Neural-network predictions (not first-principles results):

With ML-r²SCAN, we obtain for ordered Hf₀.₅Ti₀.₅CoIrSc [P4̄m2] a cohesive energy with SOC of 5.91 eV atom⁻¹. With ML-r²SCAN, we obtain for Ag₁₅GePt₃Rh₁₅Y₄ [P1̄] a cohesive energy with SOC of 4.36 eV atom⁻¹.